Ag(111) on ZnGa2O4(001) (spinel structure) was studied in ML-r2SCAN+rVV10 with HSE06 band edges, where its n-SBH equals 1.19 eV. Zn migration by the interstitial mechanism in Zn8Te7S in F-43m (charge: 2, path: the easiest) was studied in ML-HSE06 on a learned potential's paths, where its migration energy barrier equals 0.53 eV.